Surrogate-model predictions

* HfO2, interstitial W in charge state +3, polar orthorhombic: ML-estimated r2SCAN migration enthalpy 3.01 eV